Predictions of a model fitted to DFT for real and hypothetical materials (not calculations):

a-ZrO2 with a Ba3Ir metal gate, interfacial oxygen 7 nm⁻² / ML-r2SCAN meta-GGA (remark: a learned potential made the glass; this method failed a lab check) / effective work function: 3.55 eV
Hf3Au on amorphous Al2O3 with 2 O/nm² between them / ML-r2SCAN meta-GGA (remark: a learned potential made the glass; this method failed a lab check) / effective work function: 3.72 eV
a-ZrO2 with a MoOs metal gate / ML-r2SCAN meta-GGA (remark: a learned potential made the glass; this method failed a lab check) / effective work function: 4.18 eV
a-Al2O3 with a crystalline Ta3Zn metal gate, interfacial oxygen 7 nm⁻² / ML-r2SCAN meta-GGA (remark: a learned potential made the glass; this method failed a lab check) / effective work function: 4.04 eV
Ru3Hf on amorphous HfSiO4 / ML-r2SCAN meta-GGA (remark: a learned potential made the glass; this method failed a lab check) / effective work function: 4.35 eV
a-HfSiO4 with a largely disordered AuTi metal gate / ML-r2SCAN meta-GGA (remark: a learned potential made the glass; this method failed a lab check) / effective work function: 4.14 eV
a-HfO2 with a crystalline WTaC2 metal gate, interfacial oxygen 7 nm⁻² / ML-r2SCAN meta-GGA (remark: a learned potential made the glass; this method failed a lab check) / effective work function: 4.32 eV
a-Al2O3 with a crystalline TiHfC2 metal gate / ML-r2SCAN meta-GGA (remark: a learned potential made the glass; this method failed a lab check) / effective work function: 4.63 eV
a-SiO2 with a Cu3Hf metal gate / ML-r2SCAN meta-GGA (remark: a learned potential made the glass; this method failed a lab check) / effective work function: 4.00 eV
a-HfO2 with a largely disordered IrY metal gate, interfacial oxygen 7 nm⁻² / ML-r2SCAN meta-GGA (remark: a learned potential made the glass; this method failed a lab check) / effective work function: 3.82 eV
ZnRh on amorphous ZrO2 / ML-r2SCAN meta-GGA (remark: a learned potential made the glass; this method failed a lab check) / effective work function: 4.18 eV
a-HfO2 with a V3Ta metal gate, interfacial oxygen 2 nm⁻² / ML-r2SCAN meta-GGA (remark: a learned potential made the glass; this method failed a lab check) / effective work function: 3.80 eV
a-Al2O3 with a largely disordered Tl3Hf metal gate / ML-r2SCAN meta-GGA (remark: a learned potential made the glass; this method failed a lab check) / effective work function: 3.71 eV
a-Al2O3 with a SiBa metal gate / ML-r2SCAN meta-GGA (remark: a learned potential made the glass; this method failed a lab check) / effective work function: 3.26 eV
a-Al2O3 with a crystalline Ti3Hf metal gate, interfacial oxygen 4.5 nm⁻² / ML-r2SCAN meta-GGA (remark: a learned potential made the glass; this method failed a lab check) / effective work function: 3.58 eV
a-HfO2 with a CaZr metal gate / ML-r2SCAN meta-GGA (remark: a learned potential made the glass; this method failed a lab check) / effective work function: 3.26 eV
a-Al2O3 with a Bi3Ru metal gate / ML-r2SCAN meta-GGA (remark: a learned potential made the glass; this method failed a lab check) / effective work function: 4.24 eV
a-HfSiO4 with a LaTi metal gate, interfacial oxygen 7 nm⁻² / ML-r2SCAN meta-GGA (remark: a learned potential made the glass; this method failed a lab check) / effective work function: 3.60 eV
a-Al2O3 with a crystalline NbZrN2 metal gate / ML-r2SCAN meta-GGA (remark: a learned potential made the glass; this method failed a lab check) / effective work function: 4.08 eV
largely disordered Zr3Ni on amorphous ZrO2 / ML-r2SCAN meta-GGA (remark: a learned potential made the glass; this method failed a lab check) / effective work function: 3.62 eV
Bi3Zr on amorphous ZrO2 / ML-r2SCAN meta-GGA (remark: a learned potential made the glass; this method failed a lab check) / effective work function: 3.93 eV
a-HfO2 with a largely disordered NiY metal gate / ML-r2SCAN meta-GGA (remark: a learned potential made the glass; this method failed a lab check) / effective work function: 3.41 eV
a-HfO2 with a Ca3Ta metal gate / ML-r2SCAN meta-GGA (remark: a learned potential made the glass; this method failed a lab check) / effective work function: 3.24 eV
RhZn on amorphous ZrO2 / ML-r2SCAN meta-GGA (remark: a learned potential made the glass; this method failed a lab check) / effective work function: 4.15 eV
a-Al2O3 with a crystalline CuMo metal gate / ML-r2SCAN meta-GGA (remark: a learned potential made the glass; this method failed a lab check) / effective work function: 4.19 eV
a-SiO2 with a crystalline Zr3W metal gate / ML-r2SCAN meta-GGA (remark: a learned potential made the glass; this method failed a lab check) / effective work function: 3.59 eV
PtZr on amorphous HfSiO4 with 7 O/nm² between them / ML-r2SCAN meta-GGA (remark: a learned potential made the glass; this method failed a lab check) / effective work function: 4.36 eV
a-SiO2 with a W3Ni metal gate / ML-r2SCAN meta-GGA (remark: a learned potential made the glass; this method failed a lab check) / effective work function: 4.24 eV
Ca3Ir on amorphous Al2O3 with 2 O/nm² between them / ML-r2SCAN meta-GGA (remark: a learned potential made the glass; this method failed a lab check) / effective work function: 3.23 eV
a-Al2O3 with a PtTi metal gate / ML-r2SCAN meta-GGA (remark: a learned potential made the glass; this method failed a lab check) / effective work function: 4.01 eV
Sb3Pd on amorphous Al2O3 / ML-r2SCAN meta-GGA (remark: a learned potential made the glass; this method failed a lab check) / effective work function: 4.69 eV
crystalline NbZrC2 on amorphous SiO2 / ML-r2SCAN meta-GGA (remark: a learned potential made the glass; this method failed a lab check) / effective work function: 3.89 eV